Machine-learning estimates, not calculations

ML-estimated HSE06 predicts that Nb migration by the vacancy mechanism in SiC (space group F-43m) (3C, on Si's site, paired with a vacancy of Si, charge +3) has a migration barrier of 6.04 eV.